Output of a DFT surrogate for known or invented materials

P63/mmc WS2(0001) on R-3m NaLuS2(0001) by ML-r2SCAN+rVV10 with HSE06 band edges => valence offset (film less substrate) -0.88 eV
YPtSb (100) [F-43m]/ZrSiO$_{4}$ (110) [I4$_{1}$/amd] junction by ML-r2SCAN+rVV10 with HSE06 band edges => valence offset (film less substrate) 5.35 eV
I41/amd YPO4(100) on C2/m SrBi2O4(100) by ML-r2SCAN+rVV10 with HSE06 band edges => valence offset (film less substrate) -1.86 eV
SiC (110) [F-43m]/BaF$_{2}$ (111) [Fm-3m] junction by ML-r2SCAN+rVV10 with HSE06 band edges => valence offset (film less substrate) 5.02 eV
Cu$_{3}$TaSe$_{4}$ (100) [P-43m]/As$_{2}$Te$_{3}$ (100) [C2/m] junction by ML-r2SCAN+rVV10 with HSE06 band edges => valence offset (film less substrate) -0.22 eV
KH (100) [Fm-3m]/Ba$_{2}$PbO$_{4}$ (001) [I4/mmm] junction by ML-r2SCAN+rVV10 with HSE06 band edges => valence offset (film less substrate) 0.09 eV
La$_{2}$O$_{2}$Te (103) [I4/mmm]/Ga$_{2}$O$_{3}$ (100) [C2/m] junction by ML-r2SCAN+rVV10 with HSE06 band edges => valence offset (film less substrate) 3.21 eV
TlErS$_{2}$ (0001) [R-3m]/CdTe (100) [F-43m] junction by ML-r2SCAN+rVV10 with HSE06 band edges (remark: 4f levels left out) => valence offset (film less substrate) 0.52 eV
NiTiO$_{3}$ (10-11) [R-3]/KNO$_{3}$ (11-20) [R3m] junction by ML-r2SCAN+rVV10 with HSE06 band edges => valence offset (film less substrate) 1.51 eV
Fm-3m CaS(100) on Fd-3m Ge(111) by ML-r2SCAN+rVV10 with HSE06 band edges => valence offset (film less substrate) -2.52 eV
Ag$_{2}$SO$_{4}$ (001) [Fddd]/SnO (100) [Fm-3m] junction by ML-r2SCAN+rVV10 with HSE06 band edges => valence offset (film less substrate) -1.77 eV
Pnma AlO2H(100) on F-43m BP(110) by ML-r2SCAN+rVV10 with HSE06 band edges => valence offset (film less substrate) -2.77 eV
As$_{2}$Te$_{3}$ (001) [C2/m]/BaMg$_{2}$Bi$_{2}$ (10-11) [P-3m1] junction by ML-r2SCAN+rVV10 with HSE06 band edges => valence offset (film less substrate) -0.86 eV
CoSb$_{3}$ (110) [Im-3]/SrBi$_{2}$Ta$_{2}$O$_{9}$ (100) [Cmc2$_{1}$] junction by ML-r2SCAN+rVV10 with HSE06 band edges => valence offset (film less substrate) 3.02 eV
Si (100) [Fd-3m]/SiS$_{2}$ (010) [Ibam] junction, coincidence cell 2 by ML-r2SCAN+rVV10 with HSE06 band edges => valence offset (film less substrate) 2.11 eV
F-43m SiC(110) on P31c Si3N4(10-10) by ML-r2SCAN+rVV10 with HSE06 band edges => valence offset (film less substrate) 0.69 eV